These calculated values have been blurred a little, so none is exact.

Density functional theory with approximate r2SCAN with HSE06 band edges puts the hole injection barrier for WB on AlGaSb2(001) (remark: this method failed its lab check) at about 0.37 eV.
The approximate r2SCAN+rVV10 with HSE06 band edges number for the hole injection barrier of the Zn(10-10)/1L BiOCl contact (remark: this method failed a lab check: a barrier's change between two contacts, against spectra) is 3.73 eV.
Based on approximate r2SCAN with HSE06 band edges, the hole injection barrier for PtIn<sub>2</sub> on top of AlN(0001) (remark: this method failed its lab check) is estimated at about 3.3 eV.
We report the approximate r2SCAN with hybrid band edges ΔE<sub>v</sub> (hole barrier) for a-Ga<sub>0.6</sub>Hf<sub>0.4</sub>O<sub>1.7</sub> on AlGaAs<sub>2</sub> (remark: a learned potential made the glass; this method failed its lab check) as 3.43 eV.
The approximate r2SCAN with HSE06 band edges data give the hole injection barrier for ErSi on top of AlGaSb<sub>2</sub>(110) (remark: this method failed a lab check: a barrier's change between two contacts on one III–V crystal; this method failed a lab check: a barrier's change between two nitrides or other such compounds on Si or Ge; 4f levels left out) as about 0.52 eV.
The approximate r2SCAN with HSE06 band edges hole injection barrier for TiAl on top of Ga<sub>2</sub>AsSb(110) (remark: this method failed a lab check: a barrier's change between two contacts on one III–V crystal; this method failed a lab check: a barrier's change between two nitrides or other such compounds on Si or Ge) is -0.04 eV.
Question: For Pm-3m YAg(111) on R-3m SmSI(0001) (remark: this method failed a lab check: a barrier's change between two metals on one substrate; 4f levels left out), what is the hole injection barrier in approximate r2SCAN+rVV10 with HSE06 band edges? Answer: 2.84 eV.
Approximate r2SCAN with HSE06 band edges predicts the hole injection barrier for Ru on top of BP(110) (remark: this method failed a lab check: a barrier's change between two contacts on one III–V crystal; this method failed a lab check: a barrier's change between two nitrides or other such compounds on Si or Ge) to be 0.76 eV.
Entry for rhombohedral MgPdF<sub>6</sub>(01-12) with a cubic RuAl(110) overlayer (remark: this method failed a lab check: a barrier's change between two metals on one substrate): approximate r2SCAN+rVV10 with HSE06 band edges hole injection barrier = 3.4 eV.
Question: For Sc<sub>5</sub>Sn<sub>3</sub> on top of Ge(111) (remark: this method failed its lab check), what is the hole injection barrier in approximate r2SCAN with HSE06 band edges? Answer: -0.1 eV.
Applied to Nb<sub>3</sub>In on top of α-Ga<sub>2</sub>O<sub>3</sub>(11-20) (remark: this method failed its lab check), approximate r2SCAN with HSE06 band edges gives the hole injection barrier as 4.38 eV.
Applied to cubic KZnF<sub>3</sub>(110) with a cubic HfRu(110) overlayer (remark: this method failed a lab check: a barrier's change between two metals on one substrate), approximate r2SCAN+rVV10 with HSE06 band edges gives the hole injection barrier as 3.7 eV.
When tetragonal CuGaS<sub>2</sub>(101) with a monoclinic Ni<sub>3</sub>Sn<sub>4</sub>(100) overlayer (remark: this method failed a lab check: a barrier's change between two metals on one substrate) is treated with approximate r2SCAN+rVV10 with HSE06 band edges, the hole injection barrier is 1.07 eV.
Evaluating the hole injection barrier for the Au/a-ZrO<sub>2</sub> interface (remark: a learned potential made the glass; doubtful) with approximate r2SCAN with HSE06 band edges gives about 2.63 eV.
Q: What is the approximate r2SCAN with HSE06 band edges hole injection barrier for ZrB<sub>12</sub> on top of Ga<sub>2</sub>AsP(001) (remark: this method failed its lab check)? A: 1.24 eV.
In the approximate r2SCAN with HSE06 band edges description of ZrC on top of InGaAs<sub>2</sub>(110) (remark: this method failed a lab check: a barrier's change between two contacts on one III–V crystal; this method failed a lab check: a barrier's change between two nitrides or other such compounds on Si or Ge), the hole injection barrier is 0.91 eV.
Property: hole injection barrier; system: RhSi on top of c-BN(110) (remark: this method failed its lab check); approximate r2SCAN with HSE06 band edges value: about 3.13 eV.
With approximate r2SCAN with HSE06 band edges, the hole injection barrier for Ni3Ge on c-BN(110) (remark: this method failed its lab check) is 2.5 eV.
